Compound  Symmetry  Functional  ε(0)
BaWN₃  C2  ML-r²SCAN  17.4
CsTiAgPb₂F₁₀  C2  ML-r2SCAN and HSE06  18.6